Estimates from a network trained on simulations.

Formula; Space group; System; Theory; Remark; Result
trigonal Cd3Ta6O11; P-3m1; (01-12) surface plane; ML-r2SCAN+U+rVV10; -; valence band maximum below the vacuum level 3.86 eV
B:H glass (75 at.% B and 25 at.% H, ρ = 1.967 g/cm³); -; -; ML-r2SCAN+rVV10; a learned potential made the glass; formation energy per atom 0.13 eV per atom
interface of GaAsSb (Sb content 31.25%) with Ge on GaAs(001); -; -; ML-HSE06 with spin–orbit coupling; this method failed a lab check; conduction band lineup (Ge measured from GaAs0.6875Sb0.3125) -0.04 eV
AlCNH glass (atomic ratio Al:C:N:H = 13:28:33:26, ρ = 2.327 g/cm³); -; -; ML-r2SCAN+rVV10; a learned potential made the glass; Young modulus 174 GPa
cubic GaAs (gallium arsenide); F-43m; La replacing Ga; an ML model of the study of a defect (r2SCAN, against HSE06's band edges); further charges may be stable; defect formation energy for a midgap Fermi level, minimized over the allowed atomic chemical potentials 2.94 eV
monoclinic BaLi(SO3)2; C2/c; -; ML-r²SCAN; -; modulus of elasticity in shear 14.1 GPa
cubic Ca2PF; Fd-3m; -; ML-r²SCAN; without LO-TO splitting; maximum zone-center phonon frequency (no LO-TO splitting) 336 1/cm
rhombohedral BS (boron monosulfide); R-3m; H in an interstitial position, optimal growth conditions for forming the defect; ML-r2SCAN+rVV10 with HSE06 band edges; further charges may be stable; midgap formation energy 2.91 eV
tetragonal Cl6C5F; P-42m; -; ML-r²SCAN; -; formation energy per atom -0.25 eV per atom
rhombohedral Ba6Ca6Mg(CO3)13; R3; -; ML-r²SCAN; -; hole effective mass 15.0 mₑ
Fm-3m Co2MnSi(111) on F-43m BeTe(111)A, fit 3; -; -; ML-r2SCAN+rVV10 with HSE06 band edges; this method failed a lab check; electron barrier height 1.38 eV
NaIn4Bi3; P-3m1; (0001) surface; ML-r2SCAN+rVV10; -; surface energy σ 0.36 J/m2
monoclinic MgGeO3(010) contacted by hexagonal V2AlC(0001); -; -; ML-r2SCAN+rVV10 with HSE06 band edges; this method failed a lab check; electron barrier height 0.48 eV
Si30.8Mg7.2O48.3N13.6 glass; -; -; an ML model of a learned potential; -; density ρ 2.54 g/cm3
cubic CuAu3(111) deposited on monoclinic Nb2O5(100); -; -; ML-r2SCAN+rVV10; this method failed a lab check; ideal work of separation (W_sep) 0.70 J/m2
orthorhombic EuNiB3O7; Cmme; -; ML-r2SCAN+U; -; bulk modulus B 205 GPa